{"compound": "triclinic Gd6Se3S3Cl2F4", "space_group": "P-1, triclinic", "method": "ML-r²SCAN + SOC", "conduction-electron spin splitting [meV]": 0.0}
{"compound": "orthorhombic SrCaLaAlO5", "space_group": "Ccc2, orthorhombic", "method": "ML-r²SCAN + SOC", "conduction-electron spin splitting [meV]": 0.0}